Output of a DFT surrogate for known or invented materials (not simulated directly)

[ML-HSE06] InSe (R3m), Br substitutional on Se (remark: further charges may be stable): (0/-) thermodynamic transition level above the valence band edge = 1.23 eV
[ML-HSE06] Bi2Mg6Pt (P-62m): estimated Eg = 0.00 eV
[ML-r2SCAN] V2Ni5Si5 (Cmcm): ħω_p = 2.12 eV
[ML-r2SCAN+rVV10] CaF2(111) deposited on Pr2O2S(01-11) (remark: this method failed a lab check): work of separation = 0.92 J/m^2
[ML-r2SCAN on a learned potential's paths] Pt5ScSi (P4/mmm), interstitial Pt diffusion, path: the easiest: Em = 0.95 eV
[ML-r2SCAN] InPtRuZr (I-4m2), (100)-oriented surface: work function φ = 4.26 eV
[ML-r2SCAN+rVV10] F3OTa (Immm): electron effective mass = 0.71 mₑ
[ML-r2SCAN] Ag2O3Pt (P21/c): high-frequency dielectric constant = 9.2